{"compound": "AgNbS3", "space_group": "P-1", "method": "ML-r2SCAN+SOC", "valence-band spin splitting Δv [meV]": 0.00}
{"compound": "AgIrOS", "space_group": "P2₁", "method": "ML-r2SCAN+SOC", "valence-band spin splitting Δv [meV]": 56.86}
{"compound": "WGeTe2Se2", "space_group": "P-6m2", "method": "ML-r2SCAN+SOC", "valence-band spin splitting Δv [meV]": 105.27}
{"compound": "CsAlH₅As₃O₁₂", "space_group": "Cc", "method": "ML-r2SCAN+SOC", "valence-band spin splitting Δv [meV]": 0.10}
{"compound": "Al₂Cu₂SbTeBr₁₇", "space_group": "P4/mmm", "method": "ML-r2SCAN+SOC", "valence-band spin splitting Δv [meV]": 0.00}
{"compound": "MgAsF5", "space_group": "C2", "method": "ML-r2SCAN+SOC", "valence-band spin splitting Δv [meV]": 0.24}
{"compound": "C₉H₁₂O₅", "space_group": "P2₁", "method": "ML-r2SCAN+SOC", "valence-band spin splitting Δv [meV]": 0.01}
{"compound": "C10H14N3NaO5Se", "space_group": "P-1", "method": "ML-r2SCAN+SOC", "valence-band spin splitting Δv [meV]": 0.00}
{"compound": "Ba₁₀N₅AtBr₄", "space_group": "R3̄m", "method": "ML-r2SCAN+SOC", "valence-band spin splitting Δv [meV]": 0.00}
{"compound": "Ni₂Sn₃O₈", "space_group": "C2/m", "method": "ML-r2SCAN+SOC", "valence-band spin splitting Δv [meV]": 0.00}
{"compound": "K₂NbSCl₅", "space_group": "P2/c", "method": "ML-r2SCAN+SOC", "valence-band spin splitting Δv [meV]": 0.00}
{"compound": "Na₂TiF₆", "space_group": "P321", "method": "ML-r2SCAN+SOC", "valence-band spin splitting Δv [meV]": 0.09}
{"compound": "Cs3AlBi2", "space_group": "Ibam", "method": "ML-r2SCAN+SOC", "valence-band spin splitting Δv [meV]": 0.00}
{"compound": "Cs₂RbNbTe₄", "space_group": "I4̄2m", "method": "ML-r2SCAN+SOC", "valence-band spin splitting Δv [meV]": 0.06}
{"compound": "Zn₄Cu₇O₁₁", "space_group": "P3₂", "method": "ML-r2SCAN+SOC", "valence-band spin splitting Δv [meV]": 0.13}
{"compound": "C₁₁H₅AuBr₂F₅N", "space_group": "P1̄", "method": "ML-r2SCAN+SOC", "valence-band spin splitting Δv [meV]": 0.00}
{"compound": "BaSrAg₂Te₂F₂", "space_group": "P1̄", "method": "ML-r2SCAN+SOC", "valence-band spin splitting Δv [meV]": 0.00}
{"compound": "Fr₂SiSe₃O₁₂", "space_group": "R3̄m", "method": "ML-r2SCAN+SOC", "valence-band spin splitting Δv [meV]": 0.00}
{"compound": "Ba₂MnTeSe₂", "space_group": "Pnma", "method": "ML-r2SCAN+SOC", "valence-band spin splitting Δv [meV]": 0.00}
{"compound": "Cs2CuAuH6", "space_group": "I4/mmm", "method": "ML-r2SCAN+SOC", "valence-band spin splitting Δv [meV]": 0.00}
{"compound": "K2ZnSn", "space_group": "I212121", "method": "ML-r2SCAN+SOC", "valence-band spin splitting Δv [meV]": 1.00}
{"compound": "Na₄Ba₃Ti₂N₆", "space_group": "C2/m", "method": "ML-r2SCAN+SOC", "valence-band spin splitting Δv [meV]": 0.00}
{"compound": "CaZn2F6", "space_group": "P42/mnm", "method": "ML-r2SCAN+SOC", "valence-band spin splitting Δv [meV]": 0.00}
{"compound": "Na₂Ti₄O₉", "space_group": "C2/m", "method": "ML-r2SCAN+SOC", "valence-band spin splitting Δv [meV]": 0.00}
{"compound": "LiLuSnPo4", "space_group": "I-4", "method": "ML-r2SCAN+SOC", "valence-band spin splitting Δv [meV]": 27.35}
{"compound": "LaAsSe₃", "space_group": "Pnma", "method": "ML-r2SCAN+SOC", "valence-band spin splitting Δv [meV]": 0.00}
{"compound": "Mg(SeH)I", "space_group": "P1̄", "method": "ML-r2SCAN+SOC", "valence-band spin splitting Δv [meV]": 0.00}
{"compound": "Sr(BF4)2", "space_group": "C2/c", "method": "ML-r2SCAN+SOC", "valence-band spin splitting Δv [meV]": 0.00}
{"compound": "SrNi₂F₆", "space_group": "C2/c", "method": "ML-r2SCAN+SOC", "valence-band spin splitting Δv [meV]": 0.00}
{"compound": "C16H14F3N5O", "space_group": "P21", "method": "ML-r2SCAN+SOC", "valence-band spin splitting Δv [meV]": 0.01}
{"compound": "Na6Y2ScAu3O12", "space_group": "P21/c", "method": "ML-r2SCAN+SOC", "valence-band spin splitting Δv [meV]": 0.00}